orthorhombic RuP2(010) on top of orthorhombic YF3(010) / ML-r²SCAN+rVV10 with HSE06 band edges / valence-band offset (RuP2 minus YF3) 4.84 eV